Within ML-r2SCAN, the (150) surface of Sc15Ga36Ag5Au24 in C2221 is found to have a r²SCAN ΔE_ads(F) of -2.05 eV.
A (001) slab of LuTiZn in P4/nmm was studied in ML-r2SCAN, where its r²SCAN ΔE_ads(S) equals -3.70 eV.
Within ML-r2SCAN, a (001) slab of Be3Hf2Ti in I4/mmm is found to have a r²SCAN ΔE_ads(H) of -1.06 eV.
A (105) slab of B4Ge3Te5 in I4_1/amd was studied in an ML model of the study of adsorption in HSE06+D4 (starting from r2SCAN's structures), where its ΔE_ads of H (HSE06-D4) equals -0.51 eV.